Estimated by a model fitted to DFT

According to ML-estimated HSE06, a complex of a barium atom occupying a hafnium site and substitutional lanthanum on the hafnium sublattice in m-HfO2 (remark: shallow levels aren't counted) has a E_C − ε(-1/-3) of 3.83 eV. At the ML-estimated HSE06 level, an Ag_Ga substitution paired with phosphorus substituting for nitrogen in wurtzite GaN shows a binding energy when E_F lies at the conduction band's bottom of 0.15 eV. According to ML-HSE06, the Ge_Ga-In_Ga complex in ZB GaAs has a neutral binding energy of 0 eV. At the ML-r2SCAN level, interstitial Ta atoms with charge +3 in SiC in P63mc (4H) shows a migration barrier of 2.02 eV. According to ML-HSE06, Li on Zr's site next to Si on Zr's site in HfZrO4 in Pc (an ordered alloy) (remark: shallow levels aren't counted) has a transition level for -1/-3 relative to the VBM of 1.84 eV. According to surrogate HSE06, the B_Al-In_Al pair in corundum (Al2O3) (remark: shallow levels aren't counted) has a E(+1/0) − E_VBM of 0.9 eV. According to surrogate HSE06, aluminum on the germanium site paired with carbon in place of one oxygen atom in quartz-type GeO2 has a pair binding energy for a Fermi level at the host's own trapped hole's level of 4.21 eV. At the ML-estimated HSE06 level, interstitial Li next to interstitial O in α-quartz SiO2 shows an equilibrium binding energy at the valence band's top of -0.88 eV. At the ML-HSE06 level, a nearest-neighbor pair of a missing Ga atom and Lu on the In site in InGaZnO4 in P2/m (an ordered alloy) shows a binding energy (positive if they attract) (Lu_In(0) + v_Ga(-2) → Lu_In–v_Ga(-2)) of 0.15 eV. At the ML-estimated HSE06 level, Fe on Al's site next to a vacancy of Al in 2H-AlN shows a binding energy (positive if they attract) (between neutral defects) of 0.27 eV. According to ML-predicted DFT-HSE06, a defect pair of vanadium at an interstitial site and substitutional phosphorus in diamond cubic elemental silicon (remark: shallow levels aren't counted) has a transition level above valence band (+1/0) of 0.82 eV. According to estimated HSE06, a single C atom replacing N and an interstitial Fe atom on neighbouring sites in sinoite (Si2N2O) (remark: shallow levels aren't counted) has a transition level above valence band (+1/0) of 2.17 eV. At the ML-HSE06 level, one Ca atom in place of a host In atom in the first coordination shell of P substituting for In in bixbyite In2O3 (remark: shallow levels aren't counted) shows a +2/+1 thermodynamic level (from VBM) of 0.33 eV. According to surrogate HSE06, a vanadium interstitial defect adjacent to a S atom occupying an O lattice site in rock-salt MgO (remark: shallow levels aren't counted) has a (+2/+1) defect level above the top of the valence band of 3.93 eV. At the ML-predicted r2SCAN level, interstitial calcium diffusion in BAs in F-43m (zinc-blende, charge +2) shows a migration barrier of 1.82 eV. According to ML-predicted r²SCAN, diffusion of interstitial vanadium in monoclinic zirconium(IV) oxide in No. 14 (+3 charge state) has a migration barrier of 2.35 eV. At the ML-estimated r2SCAN level, Ga substituting Ir and migrating via a Ir vacancy in Ir (fcc) shows a rate-limiting migration barrier of 2.36 eV. According to ML-predicted HSE06, the C_N substitutional defect and C at a site normally held by N side by side in beta-Si3N4 has a binding energy of the pair in charge state +1 of 0.71 eV.